The following values are all machine-learning estimates of the named functional's results, rather than calculations or measurements. Some random noise has been added.

The surrogate r2SCAN data give the relaxed film-substrate work of separation for Ta2C(01-12) coated with Ru(0001), with chromium at 1/2 monolayer coverage at the boundary (remark: not checked against measurements) as 4.9 J m⁻².
For the TiAl(101)/La2SiO5(-101) interface with titanium at a coverage of 0.90 ML (remark: this method failed a lab check: a work of adhesion's change between two substrates), surrogate r²SCAN+rVV10 gives the relaxed film-substrate work of separation as 1.84 J m⁻².
Result for Pd(111) in contact with BaO(001) across an interface containing 1.1e15 carbon atoms per square centimetre (remark: not checked against measurements), surrogate r2SCAN level, relaxed separation work: about 1.6 J m⁻².
Using surrogate r²SCAN+rVV10, we find that the film-substrate work of separation (including relaxation, with the impurity remaining on the surface where it is more stable) for a layer of W(110) on a substrate of YAlO3(010) with 9.1 atoms of fluorine per square nanometre sandwiched between them (remark: this method failed a lab check: a work of adhesion's change between two substrates) is about 2.8 J m⁻².
For TaN-terminated Ta2N(11-21) coated with TiAl(101), with sulfur impurities at 5.9e14 cm⁻² at the boundary (remark: this method has passed no lab check, and failed one on pairs that react), surrogate r²SCAN+rVV10 gives the work of separation as 1.4 J m⁻².
Question: For Na(110) deposited over 2.8 hydrogen atoms per square nanometre on B-terminated TiB2(0001) (remark: this method has passed no lab check, and failed one on pairs that react), what is the relaxed work of separation in surrogate r²SCAN+rVV10? Answer: 2.3 J m⁻².
With the surrogate r²SCAN+rVV10 functional, the work of adhesion (energy per area to part the interface into relaxed surfaces, leaving the impurity where the energy is lower) for CuAu(101) bonded to TaB(111) with 1.3e15 atoms/cm² of carbon in between (remark: this method has passed no lab check, and failed one on pairs that react) works out to 1.49 J m⁻².
The surrogate r2SCAN prediction for the interfacial work of separation of TiAl(101) on LiCl(110) with hydrogen at 0.94 monolayer coverage between them (remark: not checked against measurements) is 0.1 J m⁻².
